Calculated results with some random noise added

compound; symmetry; system; method; remark; result
monoclinic ordered Hf0.5Zr0.5O2; Pc, #7; defect pair of a substitutional La impurity at the Hf site and a substitutional Y impurity at the Zr site, compositionally ordered alloy; approximate hybrid DFT (HSE06); -; charge-state transition level (2-/0) referenced to the VBM 1.38 eV
monoclinic HfO2; P21/c; Mg on Hf's site next to Mg on Hf's site; approximate hybrid DFT (HSE06); the host may rearrange around Mg_Hf–Mg_Hf(-1); charge-state transition level (2-/1-) referenced to the VBM 1.56 eV